Note: every value here is a machine-learned estimate of the named method's result; none was calculated or measured. Some random noise has been added.

Modelling one W atom in an interstitial position at the interface that Si(110) forms with Cd (hcp) (remark: an idealized interface) with ML-estimated r2SCAN meta-GGA, one finds that the segregation energy per atom (most stable interface position minus a position inside the semiconductor) is about -1.5 eV.
Property: pairing energy (isolated neutral defects minus neutral pair, positive if bound); system: a single N atom replacing S adjacent to substitutional P on the S site in monolayer MoS$_2$; ML-estimated HSE06 hybrid DFT value: 1.4 eV.
Applied to the VGe$_2$/Si(111) heterointerface hosting interstitial Cu (remark: an idealized interface), ML-estimated r2SCAN meta-GGA gives the dopant segregation energy (positive if the dopant prefers the semiconductor interior to every interface site) as -1.8 eV.
For Se substituting for Si where Al meets Si(111) (remark: an idealized interface), ML-estimated r2SCAN meta-GGA gives the interface segregation energy (referenced to the dopant inside the semiconductor, negative if the best interface site attracts it) as -1.7 eV.
Evaluating the segregation energy (minimum dopant energy over interface sites minus its energy within the semiconductor) for Mg on the Si sublattice at the interface of NbS on Si(001) (remark: an idealized interface) with ML-estimated r2SCAN meta-GGA gives about -4.4 eV.
We consider a Sr vacancy defect paired with a Cd-for-Ti substitution (Vac(Sr)–Cd(Ti)) in tetragonal SrTiO3, for which the ML-estimated HSE06 hybrid DFT E_b (neutral defects, positive if bound) is -1.2 eV.
The ML-estimated HSE06 hybrid DFT prediction for the binding energy of the complex (> 0 is attractive) for neutral defects of the Mnᵢ–Niᵢ pair in Ge is 1.2 eV.
For Rh(001) deposited over 1.4e15 atoms/cm² of Mg on CaTiO$_3$(100) (remark: not checked against measurements), ML-estimated r2SCAN meta-GGA gives the relaxed work of separation (impurity left on the energetically preferred surface) as 1.2 J m⁻².
For the amorphous ErLaO$_3$/Si(001) interface with the Zn_i defect (remark: an idealized interface; a learned potential made the glass), the best-site segregation energy (interface minus semiconductor interior) expected from ML-estimated r2SCAN meta-GGA is -1.9 eV.
With exchange and correlation described by ML-estimated HSE06 hybrid DFT, the association energy (energy released on pairing, with all species neutral) for a complex of an adsorbed Cr atom and an adsorbed Nb atom at nearest-neighbour separation in monolayer MoSe$_2$ is 1.1 eV.
For Cu(111) bonded to TeO$_2$(101) with F impurities at 8.1e14 cm⁻² in between (remark: not checked against measurements), we find the ML-estimated r2SCAN meta-GGA relaxed separation work (lower of the values for leaving the impurity on the film or on the substrate) to be 0.3 J m⁻².
With ML-estimated HSE06 hybrid DFT, the binding energy (neutral pair from neutral constituents, energy released on pairing) for a Ni_i-H_O pair in rocksalt MgO is 4.79 eV.
